Estimated by a model fitted to DFT

* rutile SnO2, Mg on Sn's site next to a vacancy of O: ML-estimated HSE06 binding energy associated with Mg_Sn(0) + v_O(+2) → Mg_Sn–v_O(+2) 1.07 eV
* zinc-blende SiGe, defect pair of Ge-site B and Ge-site vanadium, an ordered alloy: surrogate HSE06 hybrid DFT binding energy (positive if they attract) (B_Ge(-1) + vanadium_Ge(+1) → B_Ge–vanadium_Ge(0)) 0.24 eV
* monoclinic ZrO2 (space group P21/c), complex of the Sn_Zr substitutional defect and the La_Zr substitutional defect at nearest-neighbour separation: ML-predicted HSE06 (remark: shallow levels aren't counted) +2/+1 thermodynamic level (from VBM) 0.2 eV
* β-Si3N4, C on Si's site next to Zr on Si's site: surrogate HSE06 (remark: shallow levels aren't counted) +1/0 thermodynamic level (from VBM) 0.74 eV
* wurtzite ZnO, Sn in place of one Zn atom paired with a Zr_Zn substitution: ML-predicted HSE06 (remark: shallow levels aren't counted) energy of the +3/+2 transition above the valence band top 1.64 eV
* ZB GaAs, Cu at a site normally held by Ga as a nearest neighbour of one Na atom in an interstitial position: surrogate HSE06 binding energy evaluated at mid-gap 0.85 eV
* HfO2 (space group P21/c), 0 state of the interstitial Si atom, monoclinic: surrogate r2SCAN energy barrier for diffusion (excluding formation) 2.32 eV
* diamond-cubic Ge, Pd on Ge's site next to Sb on Ge's site: estimated HSE06 fixed-charge binding energy (q = -1) 0.73 eV
* 4H-SiC, complex of Cl at a C site and Ti at a Si site: surrogate HSE06 (remark: shallow levels aren't counted) ε(0/-1) − E_V 2.73 eV
* Si (space group Fd-3m), interstitial Re diffusion, diamond-cubic, charge +1: ML-estimated r2SCAN hopping barrier for long-range diffusion 1.71 eV
* CdTe, +1 state of interstitially diffusing Co, zinc-blende: ML-estimated HSE06 hopping barrier for long-range diffusion 0.43 eV
* 2H-MoS2, Sb_Mo substitutional defect next to a single La atom replacing Mo: ML-predicted HSE06 reaction energy gain for La_Mo(+1) + Sb_Mo(-1) → La_Mo–Sb_Mo(0) 0.69 eV
* h-BN, one C atom in place of a host N atom adjacent to one Nb atom in place of a host B atom: ML-estimated HSE06 binding energy for all-neutral constituents 2.4 eV
* rhombohedral LaAlO3 (space group R-3c), nearest-neighbour configuration of Ge at a site normally held by Al and C at a site normally held by O: surrogate HSE06 (remark: shallow levels aren't counted) thermodynamic charge transition level (+5/+3) from the valence band 2.21 eV
* α-Al2O3, F substituting for O and Be substituting for Al side by side: ML-HSE06 (remark: shallow levels aren't counted) ε(0/-2) above the valence band maximum 7.96 eV
* rutile (TiO2), single Li atom replacing Ti paired with Sr substituting for Ti at nearest-neighbour distance: surrogate HSE06 binding energy for Li_Ti(-1) + Sr_Ti(0) + h⁺ → Li_Ti–Sr_Ti(0) 1.29 eV
* α-quartz SiO2, nearest-neighbour pair of Na at an interstitial site and As on the Si sublattice: ML-estimated HSE06 (remark: shallow levels aren't counted) transition level above valence band (+1/0) 3 eV
* zinc-blende ZnTe, nearest-neighbor pair of an extra, interstitial N atom and Be replacing a Zn atom: surrogate HSE06 energy gain upon Be_Zn(0) + N_i(-1) → Be_Zn–N_i(-1) 0.37 eV
* Sc2O3 (space group Ia-3), Mo(i) in the +2 charge state, bixbyite: estimated r2SCAN rate-limiting migration barrier 2.03 eV
* In0.5Ga0.5As, with In and Ga in alternate (001) planes (the real alloy is mostly random), Li_In-Si_In complex: ML-HSE06 fixed-charge binding energy for Li_In(-2) + Si_In(+1) → Li_In–Si_In(-1) 0.56 eV
* zinc-blende ZnS, Ti on Zn's site next to interstitial H: estimated HSE06 binding energy (positive if they attract) (Ti_Zn(+1) + H_i(-1) → Ti_Zn–H_i(0)) 1.15 eV
* wurtzite GaN, Ru_int, q = 0: surrogate r2SCAN activation energy for migration 1.31 eV
* YF3 (space group Pnma), vacancy-assisted S on F sites (with V_F) in the -2 charge state, orthorhombic: ML-predicted HSE06 energy barrier for diffusion (excluding formation) 2.82 eV
* β-Ga2O3, nearest-neighbor pair of an extra, interstitial nickel atom and carbon on the oxygen site: ML-HSE06 (remark: shallow levels aren't counted) (+2/+1) level measured from the valence band maximum 2.56 eV